Estimates from a network trained on simulations for possibly hypothetical materials:

Crystal, Symmetry, Method, Hole mass [m_e]
NaBaScWO6, "F-43m, #216", ML-DFT-r2SCAN, 2.26
Ca3LaCAsCl2, Pnma, ML-DFT-r2SCAN, 1.52